# Predictions of a model fitted to DFT for real and hypothetical materials (not first-principles results)

InSbSe (No. 8), V_Sb center by ML-r2SCAN+rVV10 with HSE06 band edges (remark: further charges may be stable) => (0/-1) CTL above the VBM 0.8 eV
δ-SrSiO₃, Br_O center by ML-HSE (remark: further charges may be stable) => (0/-1) CTL above the VBM 4.9 eV